Predictions of a model fitted to DFT for materials that may not exist

[ML-r²SCANh] monoclinic CdInGaSnN4 [Pc, no. 7]: electronic dielectric constant = 6.63